| Formula | Space group | Case | Functional | Remark | Result |
|---|---|---|---|---|---|
| tetragonal Pd5SrY4 | P4/mmm | - | ML-r²SCAN | - | resistivity ρ at 300 K 14.8 micro-ohm cm |
| triclinic B18H28HgMo6O10 | P-1 | - | ML-r²SCAN+rVV10 | - | conduction-band effective mass 5.1 m₀ |
| HfO2 covered by largely disordered Pb3Ru | - | - | ML-r²SCAN | a learned potential made the glass; this method failed a lab check | effective work function of the metal on the dielectric 4.14 eV |
| monoclinic Ge16O48PdTi7 | P2 | - | ML-r²SCAN | - | r2SCAN-calculated ε_inf 4.12 |
| ErGa3/AlGaN2(000-1) Schottky contact | - | - | ML-r²SCAN with HSE06 band edges | this method failed a lab check; 4f levels left out | n-type Schottky barrier height 2.00 eV |
| amorphous Al0.6Y0.4Se1.5 on GaN | - | - | ML-r²SCAN with hybrid band edges | a learned potential made the glass; this method failed a lab check | electron barrier height 1.44 eV |
| Se in Cu at 500 K | - | - | ML-r²SCAN | - | grain-boundary segregation free energy ΔG_seg -0.83 eV |
| monoclinic GeP64V15 | C2 | - | ML-GW (G0W0@r²SCAN) | - | predicted energy gap 0.48 eV |
| KTiIO6 | P312 | at 300 K | ML-r²SCAN | - | monoisotopic lattice thermal conductivity 3.7 W/mK |
| melt-quenched amorphous Al0.51Ba0.29Ca0.2O1.25 | - | - | ML-r²SCAN+rVV10 | a learned potential made the glass | formation energy per atom -3.22 eV per atom |
| trigonal MgNPS2 | P-3 | (0001) slab, from the bulk band edges | ML-r²SCAN | - | VBM depth below vacuum 6.87 eV |
| monoclinic AuBr6Pu | C2/m | - | ML-r²SCAN+rVV10 | - | effective mass of holes 2.02 m₀ |
| melt-quenched amorphous silicon yttrium aluminum oxynitride (Y/(Si+Y+Al) = 0.3, Al/(Si+Y+Al) = 0.21, N/(N+O) = 0.51) | - | - | ML-r²SCAN+rVV10 | a learned potential made the glass | mass density 3.75 g/cc |
| PbHf0.25Ti0.75O3/AgTaO3 on CaTiO3(001) | - | - | an ML model of a dielectric-dependent hybrid + SOC | this method failed a lab check | conduction band lineup (AgTaO3 measured from PbHf0.25Ti0.75O3) 0.33 eV |
| orthorhombic Bi4Cu3Ni4 | Immm | - | ML-r²SCAN | - | predicted energy gap 0.00 eV |
| orthorhombic Gd2S5U | Pnma | (120) slab | ML-r²SCAN | - | surface energy 0.69 J/m2 |